Estimated by a model fitted to DFT

orthorhombic ZnSb(100)/tetragonal AlGaAs2(001) [zincblende (100)] junction by surrogate r2SCAN+rVV10 → work of separation (WoS) 0.79 J m-2
orthorhombic Cu2SnTe3(121)/hexagonal Tc(10-11) junction by surrogate r2SCAN+rVV10 → work of separation (WoS) 2.66 J m-2
F-43m ThNiSn(110) on Pnma Bi2S3(100) by surrogate r2SCAN+rVV10 → work of separation (WoS) 1.65 J m-2
cubic AuZn(100)/monoclinic LaNbO4(110) junction by surrogate r2SCAN+rVV10 (remark: this method failed a lab check: work of separation) → work of separation (WoS) 1.02 J m-2
cubic ZnFe2O4(100)/cubic ZnRh2O4(100) junction by surrogate r2SCAN+rVV10 → work of separation (WoS) 5.34 J m-2
W(111) (Im-3m)/monoclinic Bi2In4S9(001) junction by surrogate r2SCAN+rVV10 (remark: this method failed a lab check: work of separation) → work of separation (WoS) 2.73 J m-2
orthorhombic Co2Si(100)/cubic Fe(110) junction by surrogate r2SCAN+rVV10 → work of separation (WoS) 4.47 J m-2
cubic ThN(100)/cubic CdTe(110) junction by surrogate r2SCAN+rVV10 (remark: this method failed a lab check: work of separation) → work of separation (WoS) 1.07 J m-2
rhombohedral HgIn(11-20)/cubic CsF(100) junction by surrogate r2SCAN+rVV10 (remark: this method failed a lab check: work of separation) → work of separation (WoS) 0.36 J m-2
P4/nmm Ta2Se(001) on I23 Bi12SiO20(100) by surrogate r2SCAN+rVV10 (remark: this method failed a lab check: work of separation) → work of separation (WoS) 0.42 J m-2
cubic Ag(111)/monoclinic TaAs2(20-1) junction by surrogate r2SCAN+rVV10 → work of separation (WoS) 1.78 J m-2
tetragonal VNi3(001)/hexagonal Yb3Si5(10-11) junction by surrogate r2SCAN+rVV10 → work of separation (WoS) 3.32 J m-2
F-43m AlAs(100) on I4/mmm Ca2ZnN2(001) by surrogate r2SCAN+rVV10 → work of separation (WoS) 1.51 J m-2
orthorhombic Na2PtO2(001)/cubic BaF2(110) junction by surrogate r2SCAN+rVV10 → work of separation (WoS) 1.15 J m-2
cubic LaCd(110)/tetragonal BaWO4(001) junction by surrogate r2SCAN+rVV10 (remark: this method failed a lab check: work of separation) → work of separation (WoS) 0.84 J m-2
cubic K2Te(110)/tetragonal Cu2ZnSiTe4(001) junction by surrogate r2SCAN+rVV10 → work of separation (WoS) 0.44 J m-2
Pm-3m HoHg(111) on C2/m MgV2O6(001) by surrogate r2SCAN+rVV10 (remark: this method failed a lab check: work of separation) → work of separation (WoS) 2.43 J m-2
cubic ZrN(100)/cubic LuPd(110) junction by surrogate r2SCAN+rVV10 → work of separation (WoS) 2.38 J m-2
cubic NbN(100)/tetragonal Rb2CaH4(001) junction by surrogate r2SCAN+rVV10 (remark: this method failed a lab check: work of separation) → work of separation (WoS) 0.59 J m-2
Pm-3m TiIr3(110) on P63/mmc Ho(0001) by surrogate r2SCAN+rVV10 → work of separation (WoS) 4.82 J m-2
W(110) (Im-3m)/tetragonal CaMoO4(101) junction by surrogate r2SCAN+rVV10 (remark: this method failed a lab check: work of separation) → work of separation (WoS) 1.06 J m-2
Cmcm TaB(010) on Pm-3m TmIn3(110) by surrogate r2SCAN+rVV10 → work of separation (WoS) 3.49 J m-2
cubic Na(100)/tetragonal MnO2(110) junction by surrogate r2SCAN+rVV10 (remark: this method failed a lab check: work of separation) → work of separation (WoS) 1.87 J m-2
cubic HoTl(100)/hexagonal Be(10-10) junction by surrogate r2SCAN+rVV10 → work of separation (WoS) 2.87 J m-2